Machine-learning estimates for possibly hypothetical materials (not simulated directly)

ML-PBEsol+U run on CsRb3Ca4Fe2P6O24 (space group R3m, #160) finished: static dielectric constant κ = 10.1